A fitted model's guesses

ML-r²SCAN+rVV10 run on amorphous C50H50 at 2.086 g/cm³ (remark: a learned potential made the glass) finished: formation energy E_f = 0.16 eV/atom
ML-r2SCAN run on Co37Fe29S22Nb12 glass (remark: a learned potential made the glass) finished: formation energy E_f = -0.20 eV/atom
ML-r²SCAN+rVV10 run on As49Te28Ge15Se8 glass (remark: a learned potential made the glass) finished: formation energy E_f = 0.07 eV/atom
ML-r²SCAN+rVV10 run on ZrO2-HfO2-WO3 glass (molar ratio 44:30:26) (remark: a learned potential made the glass) finished: formation energy E_f = -3.21 eV/atom
ML-r²SCAN+rVV10 run on Sb45S41Ge14 glass (remark: a learned potential made the glass) finished: formation energy E_f = -0.10 eV/atom
ML-r²SCAN+rVV10 run on ZrO2-Al2O3-HfO2 glass (molar ratio 71:18.3:10.7) (remark: a learned potential made the glass) finished: formation energy E_f = -3.55 eV/atom
ML-r²SCAN+rVV10 run on amorphous Hf58Sr36Co6 oxide (remark: a learned potential made the glass) finished: formation energy E_f = -3.53 eV/atom
ML-r2SCAN run on In50Pd43Ir7 glass (remark: a learned potential made the glass) finished: formation energy E_f = -0.38 eV/atom
ML-r²SCAN+rVV10 run on Ge54Te30As16 glass (remark: a learned potential made the glass) finished: formation energy E_f = 0.11 eV/atom
ML-r²SCAN+rVV10 run on amorphous Ge38Se18Te24S20 (remark: a learned potential made the glass) finished: formation energy E_f = -0.11 eV/atom
ML-r²SCAN+rVV10 run on Te67S22Al11 glass (remark: a learned potential made the glass) finished: formation energy E_f = -0.14 eV/atom
ML-r²SCAN+rVV10 run on Te43Se30Ge27 glass (remark: a learned potential made the glass) finished: formation energy E_f = -0.05 eV/atom
ML-r2SCAN run on amorphous Fe30Ni37B23Ga10 (remark: a learned potential made the glass) finished: formation energy E_f = -0.08 eV/atom
ML-r²SCAN+rVV10 run on Sc39Se39Te22 glass (remark: a learned potential made the glass) finished: formation energy E_f = -1.30 eV/atom
ML-r²SCAN+rVV10 run on amorphous C53Si47 oxynitride with 50% N (remark: a learned potential made the glass) finished: formation energy E_f = -1.57 eV/atom
ML-r²SCAN+rVV10 run on Sb47Te31Ag13Ge9 glass (remark: a learned potential made the glass) finished: formation energy E_f = 0.08 eV/atom
ML-r²SCAN+rVV10 run on Si0.53H0.47 glass (2.102 g/cm3) (remark: a learned potential made the glass) finished: formation energy E_f = 0.22 eV/atom
ML-r2SCAN run on Fe91P5Co4 glass (remark: a learned potential made the glass) finished: formation energy E_f = 0.05 eV/atom
ML-r²SCAN+rVV10 run on Zr0.74Al0.26O0.75N0.75 glass (remark: a learned potential made the glass) finished: formation energy E_f = -2.51 eV/atom
ML-r²SCAN+rVV10 run on ZnO-WO3-Sc2O3 glass (molar ratio 54.9:30.9:14.3) (remark: a learned potential made the glass) finished: formation energy E_f = -2.39 eV/atom
ML-r²SCAN+rVV10 run on Si0.52Mg0.48O0.48N0.69 glass (remark: a learned potential made the glass) finished: formation energy E_f = -1.87 eV/atom
ML-r²SCAN+rVV10 run on SiO2-La2O3-WO3 glass (molar ratio 68.3:19.8:12) (remark: a learned potential made the glass) finished: formation energy E_f = -3.16 eV/atom
ML-r²SCAN+rVV10 run on amorphous Zn57Si43 oxide (remark: a learned potential made the glass) finished: formation energy E_f = -2.31 eV/atom
ML-r2SCAN run on amorphous Ti41B28Nb31 (remark: a learned potential made the glass) finished: formation energy E_f = -0.20 eV/atom
ML-r²SCAN+rVV10 run on SrO-La2O3 glass (molar ratio 75:25) (remark: a learned potential made the glass) finished: formation energy E_f = -3.20 eV/atom
ML-r²SCAN+rVV10 run on HfO2-Ta2O5-ZrO2 glass (molar ratio 74.9:11.7:13.4) (remark: a learned potential made the glass) finished: formation energy E_f = -3.57 eV/atom
ML-r²SCAN+rVV10 run on amorphous Bi47Ge36Ta17 oxide (remark: a learned potential made the glass) finished: formation energy E_f = -1.85 eV/atom
ML-r2SCAN run on Fe67C19B14 glass (remark: a learned potential made the glass) finished: formation energy E_f = 0.18 eV/atom
ML-r2SCAN run on Ta58Zr25Au10Si7 glass (remark: a learned potential made the glass) finished: formation energy E_f = -0.03 eV/atom
ML-r²SCAN+rVV10 run on SnO2-ZrO2-ZnO glass (molar ratio 50:42:8) (remark: a learned potential made the glass) finished: formation energy E_f = -2.55 eV/atom
ML-r²SCAN+rVV10 run on amorphous B36Si21H33O10 at 2.417 g/cm³ (remark: a learned potential made the glass) finished: formation energy E_f = -0.18 eV/atom
ML-r²SCAN+rVV10 run on amorphous In83Si17 oxide (remark: a learned potential made the glass) finished: formation energy E_f = -2.01 eV/atom